Estimates for ideal, clean interfaces

Formula  Method  Remark  Work of separation [J/m²]
P6/mmm ThNi2(0001) on R-3c Al2O3(11-23)  ML-r²SCAN+rVV10  this method failed a lab check: work of separation  1.85
Rh2P(111)/WN(0001) junction  ML-r²SCAN+rVV10  -  4.07